These notes report only estimates from a machine-learned model of what the named methods would give, not calculations or measurements. Some random noise has been added.

Evaluating the work of adhesion (energy per area to part the interface into relaxed surfaces, leaving the impurity where the energy is lower) for an interface holding 2.4e14 atoms/cm² of N between In (101) and SiO2 (101) (α-cristobalite type) (remark: this method failed a lab check: a work of adhesion's change between two substrates) with surrogate r2SCAN+rVV10 gives about 0.4 J/m^2.
Going by surrogate r2SCAN meta-GGA, the separation energy per unit area (after relaxation, impurity kept on the side that minimizes the energy) for AgMg (110) on rutile-structured IrO2 (100) with 3.5e14 Cr atoms per square centimetre where the two meet (remark: not checked against measurements) should be about 3.0 J/m^2.
For reference, the surrogate r2SCAN meta-GGA relaxed work of separation (cost per unit area of detaching the film, with the impurity on the more favourable face) for Pd (111) deposited over 7.9e14 atoms/cm² of Si on BaO-ended cubic perovskite-structured BaSnO3 (001) (remark: not checked against measurements) is about 1.4 J/m^2.
For the RuAl (110)/fluorite-structured CaF2 (110) junction incorporating a sheet density of 6.0e14 B atoms per cm² (remark: this method failed a lab check: a work of adhesion's change between two substrates), surrogate r2SCAN+rVV10 gives the interfacial work of separation as 1.00 J/m^2.
Within the surrogate r2SCAN+rVV10 approximation, the interfacial work of separation (both surfaces relaxed, impurity retained by the one that binds it more strongly) for Sn (100) in contact with Nb-ended 211 MAX-structured Nb2AlC (0001) across an interface containing Cl at a coverage of 1.20 ML (remark: this method has passed no lab check, and failed one on pairs that react) takes the value 0.6 J/m^2.
Applied to an interface holding N at a dose of 9.1e14 cm^-2 between Ir (111) and Ru-ended caesium chloride-structured RuSi (111) (remark: not checked against measurements), surrogate r2SCAN meta-GGA gives the separation energy per unit area (after relaxation, impurity kept on the side that minimizes the energy) as 2.42 J/m^2.
Q: What is the surrogate r2SCAN+rVV10 relaxed work of separation (impurity left on the energetically preferred surface) for the Mo (110)/orthorhombic perovskite-structured LaScO3 (010) interface after the addition of S impurities at 1.1e15 cm⁻² (remark: this method failed a lab check: a work of adhesion's change between two substrates)? A: 0.8 J/m^2.
